Estimates, from a fitted model

ML-estimated formation enthalpy [eV/atom]:
Cu$_{8.229}$Pd$_{1.625}$P$_{0.2}$Sn$_{2.946}$: -0.17
SrMgGe2O6: -2.59
SnMnNi: -0.22
Mg23Eu6: -0.11
YbBr: -1.80
Ni$_{3}$B$_{5}$: -0.19
PdTl (Pm$\bar{3}$m): -0.30
Hg$_{3}$VAlLaO$_{7}$: -2.08
Bi$_{4}$Se$_{5}$Cl$_{2}$: -0.50
Hg$_{5}$Cr$_{6}$Ba$_{2}$Se$_{16}$: -0.75
Ca3Ta4Zn6Fe6O28: -2.40
Ca7Si2WO6: -2.43
FS: -1.02
CuNa$_{2}$O$_{2}$: -1.35
C6Br6 (P21/c): 0.09
MgSe$_{1.598}$O$_{0.282}$: -1.20
PbCo$_{3}$: 0.16
Ti$_{3}$O$_{2}$: -2.28
V$_{4}$Ca$_{3}$O$_{13}$ (C2/c): -2.80
YbMo: 0.07
Be$_{8}$Na$_{6}$S$_{11}$: -1.25
Hg$_{3}$Ce (P6$_{3}$/mmc): -0.43
Ni$_{3}$Hg: 0.04
Bi$_{2}$HI$_{6}$Br: -0.37